Learned estimates of DFT results (not simulated directly):

According to ML-r²SCAN, the Ca-Pd-Bi compound Ca3PdBi3 [C2/m] has a DOS at the Fermi level of 0.365 per eV per atom.
According to ML-r²SCAN, the manganese zirconium uranium sulfide MnZr2US6 [R3] has a DOS at the Fermi level of 0.262 per eV per atom.
According to ML-r²SCAN, HfRuPtAl [I-4m2] has a DOS at the Fermi level of 0.203 per eV per atom.
According to ML-r²SCAN, the scandium ruthenium indium boride Sc2Ru5InB2 [P4/mbm] has a DOS at the Fermi level of 0.79 per eV per atom.
At the ML-r²SCAN level, the Rh-Ta-Ga compound Rh2TaGa [P4/mmm] shows a DOS at the Fermi level of 0.428 per eV per atom.
At the ML-r²SCAN level, Zr11Co4Ga9 [Cmmm] shows a DOS at the Fermi level of 0.385 per eV per atom.
At the ML-r²SCAN level, the Mo-Cr compound Mo7Cr [R-3m] shows a DOS at the Fermi level of 0.494 per eV per atom.
According to ML-r²SCAN, Mg11Cu4In9 [Cmmm] has a DOS at the Fermi level of 0.331 per eV per atom.
According to ML-r²SCAN, the La-Mg-Ru-Ag compound La2Mg4RuAg [R-3m] has a DOS at the Fermi level of 0.676 per eV per atom.
According to ML-r2SCAN+rVV10, Y8Sn3Te4S [R-3m] has a DOS at the Fermi level of 0.276 per eV per atom.
According to ML-r²SCAN, SrCuAu4Ga2 [R-3m] has a DOS at the Fermi level of 0.326 per eV per atom.
At the ML-r2SCAN+rVV10 level, Eu2S3BiSb4 [P-4m2] shows a DOS at the Fermi level of 0.399 per eV per atom.